Calculated results with some random noise added

| Crystal | Space group | System | Theory | Result |
|---|---|---|---|---|
| α-quartz SiO2 | P3221 | nearest-neighbor Ge_Si–Li_i pair | approximate HSE | binding energy (positive if they attract) (Ge_Si(0) + Li_i(+1) → Ge_Si–Li_i(+1)) 0.14 eV |
| C | Fd-3m | nearest-neighbor B_C–Sn_C pair | approximate HSE | binding energy (positive if they attract) (between neutral defects) 1.41 eV |